Predictions of a model fitted to DFT for possibly hypothetical materials:

- NbO/InGaP2 (110) stack: ML-r²SCAN with HSE06 band edges (remark: this method failed a lab check) E_c − E_F at the interface 0.87 eV
- AuGa/CdZnTe2 (001) stack: ML-r²SCAN with HSE06 band edges (remark: this method failed a lab check) E_c − E_F at the interface 0.63 eV
- Nb3Ir on ZnO(0001): ML-r²SCAN with HSE06 band edges (remark: this method failed a lab check) E_c − E_F at the interface -0.66 eV
- Nb2Se3/Si (111) stack: ML-r²SCAN with HSE06 band edges (remark: this method failed a lab check) E_c − E_F at the interface 0.44 eV
- CoAs/InAlAs2 (001) stack: ML-r²SCAN with HSE06 band edges (remark: this method failed a lab check) E_c − E_F at the interface 0.65 eV
- Ta2B/InGaP2 (110) stack: ML-r²SCAN with HSE06 band edges (remark: this method failed a lab check) E_c − E_F at the interface 0.72 eV
- Hf3Si2 on AlN(0001): ML-r²SCAN with HSE06 band edges (remark: this method failed a lab check) E_c − E_F at the interface 2.11 eV
- Ca5Si3/H-terminated diamond (100) stack: ML-r²SCAN with HSE06 band edges (remark: this method failed a lab check) E_c − E_F at the interface 3.62 eV